In2O5SeSr3 (space group P6222) / ML-r²SCAN / low-frequency dielectric constant 14.9